# Output of a DFT surrogate for known or invented materials

monoclinic Rb2NaBiF6 (space group P21/c, No. 14) by ML-DFT-r2SCAN => G 16.4 GPa
orthorhombic HgZn3Te4 (space group Pmc21, No. 26) by ML-r2SCAN+rVV10 => κL (avg., isotopically pure, 300 K, r2SCAN-BTE) 2.44 W/(m·K)